Rh15Ni6Cu3In2 (I4/mmm) | ML-DFT (PBEsol) | formation energy from the elements: -0.01 eV atom⁻¹
amorphous Si18Ge6Se58Te18 | ML-r²SCAN+rVV10 (remark: a learned potential made the glass) | dens.: 4.01 g/cm³